At the ML-DFT-LDA level, YPb2Ge (Cmcm) shows a G-modulus of 22.9 GPa. According to ML-r2SCAN meta-GGA, monoclinic Sc2GeO5 (P2_1/c) has a G-modulus of 64 GPa. According to ML-r2SCAN+rVV10, PbBi3Te2 (P-3m1) has a G-modulus of 17.5 GPa. At the ML-r2SCAN meta-GGA level, tetragonal LiTlGa4H2O8 (P4/mmm) shows a G-modulus of 47.4 GPa. At the ML-DFT (PBEsol) level, Mg16SnSi7O32 (Cm) shows a G-modulus of 73 GPa. At the ML-r2SCAN meta-GGA level, hexagonal Ba7Al7Zn7P4Ru3 (P-62m) shows a G-modulus of 26.1 GPa. According to ML-r2SCAN meta-GGA, monoclinic Sr7ZrTi2ZnO14 (P2_1/c) has a G-modulus of 67 GPa. According to ML-r2SCAN meta-GGA, triclinic ordered In0.3Ga0.2Al0.5Sb0.8As0.2 (P1) has a G-modulus of 31.1 GPa. According to ML-r2SCAN meta-GGA, monoclinic Ga-Co-Ni-Ag compound Ga8CoNiAg14 (P2/m) has a G-modulus of 28.3 GPa. According to ML-r2SCAN+rVV10, rhombohedral ordered NaTa0.75Nb0.25O3 (R3) has a G-modulus of 74 GPa. At the ML-r2SCAN meta-GGA level, monoclinic Li2Te(OH)6·2H2O (P2_1/c) shows a G-modulus of 17.7 GPa. According to ML-r2SCAN meta-GGA, tetragonal Ti-V-Al compound TiVAl5 (P4/mmm) has a G-modulus of 72 GPa.